Estimates for ideal, clean interfaces

* Ni(111) [Fm3̄m] on Cu₂ZnSiTe₄(110) [I4̄2m]: ML-estimated r2SCAN+rVV10 (remark: this method failed a lab check: work of separation) work of interfacial separation 1.23 J/m2
* Pm-3m LuMg(110) on Pm-3m TiRe(100): ML-estimated r2SCAN+rVV10 work of interfacial separation 4.46 J/m2
* PdSi(101) [Pnma] on TmNiSb(110) [F4̄3m]: ML-estimated r2SCAN+rVV10 (remark: this method failed a lab check: work of separation) work of interfacial separation 2.25 J/m2
* SrPd₂(100) [Fd3̄m] on CaTiO₃(010) [Pnma]: ML-estimated r2SCAN+rVV10 (remark: this method failed a lab check: work of separation) work of interfacial separation 1.68 J/m2